Values estimated by a neural network for materials that may not exist:

[ML-r2SCAN+rVV10] cubic InSb(110)/orthorhombic CaTiO3(010), lattice match 4 (remark: this method failed a lab check): interface separation energy = 0.41 J/m²
[ML-r2SCAN+rVV10] cubic Mg2Ge(111)/tetragonal CuAlS2(101) (remark: this method failed a lab check): interface separation energy = 0.76 J/m²